Task: estimate the ML-r2SCAN meta-GGA result for Ni5Ge3O11 (P-1) (at 300 K).
Answer: κL (isotopically pure) 11.7 W m⁻¹ K⁻¹

Task: estimate the ML-r²SCAN+rVV10 result for bilayer NpTeCl (remark: this method failed a lab check).
Answer: energy per unit area required to separate the layers 0.301 J m⁻²